Machine-learning estimates for possibly hypothetical materials.

According to ML-DFT (r2SCAN), Na2S2 [Immm, No. 71] has an electron band mass of 0.49 m_e.
At the ML-r2SCAN+rVV10 level, Ca5MnSe6Te2Th [C2/c, No. 15] shows an electron band mass of 0.72 m_e.
According to ML-DFT (r2SCAN), LiGa(SeO4)2 [C2/m] has an electron band mass of 0.51 m_e.
According to ML-DFT (r2SCAN), Ga3Nd6O24P3U [P1, No. 1] has an electron band mass of 40 m_e.
At the ML-DFT (r2SCAN) level, Sm2TcO5 [P4/n] shows an electron band mass of 2.20 m_e.
At the ML-r2SCAN+rVV10 level, C8H40N4O16P4 [P21/c, No. 14] shows an electron band mass of 0.81 m_e.
At the ML-r2SCAN+rVV10 level, C14B11F3Te5 [Cmcm] shows an electron band mass of 0.52 m_e.
According to ML-DFT (r2SCAN), K2MoNa2O13Si4 [Pna21, No. 33] has an electron band mass of 20.3 m_e.
According to ML-DFT (r2SCAN), CsK2Ag9As3Cl3 [P-1] has an electron band mass of 0.258 m_e.
According to ML-DFT (r2SCAN), FrS2Sc [R-3m, No. 166] has an electron band mass of 0.57 m_e.
At the ML-DFT (r2SCAN) level, AlBe8O14Pb2Ta [Pmc21, No. 26] shows an electron band mass of 0.88 m_e.
At the ML-DFT (r2SCAN) level, Lu2Si2O7 [Fd-3m] shows an electron band mass of 0.58 m_e.
According to ML-DFT (r2SCAN), N4Na2PTa [I-4, No. 82] has an electron band mass of 1.09 m_e.
At the ML-DFT (r2SCAN) level, Li4O9Zn3 [R3m, No. 160] shows an electron band mass of 0.99 m_e.
According to ML-DFT (r2SCAN), AgMgUS4 [Imma] has an electron band mass of 5.4 m_e.
According to ML-DFT (r2SCAN), Gd2O7Si2 [P-1, No. 2] has an electron band mass of 33 m_e.
According to ML-r2SCAN+rVV10, In2Li2SeTe3 [C2, No. 5] has an electron band mass of 0.253 m_e.
According to ML-DFT (r2SCAN), Ba2Cu2HgSn2Te7 [I41/acd, No. 142] has an electron band mass of 0.36 m_e.
At the ML-DFT (r2SCAN) level, AuLa2Rb3S4 [P21/m, No. 11] shows an electron band mass of 0.70 m_e.
At the ML-r2SCAN+rVV10 level, Sr3ZrSe2Cl6 [P21/c] shows an electron band mass of 3.9 m_e.
According to ML-DFT (r2SCAN), Ca3O12Rh2Sr3 [Cmcm, No. 63] has an electron band mass of 4.9 m_e.
According to ML-r2SCAN+rVV10, As2MnSr2 [Ibam, No. 72] has an electron band mass of 0.63 m_e.
At the ML-DFT (r2SCAN) level, AlBaF2GaO3 [P63/m, No. 176] shows an electron band mass of 0.44 m_e.
At the ML-HSE06 with spin-orbit coupling where it matters, over all directions level, C6H4AgN3O3 [P21/c] shows an electron band mass of 3.9 m_e.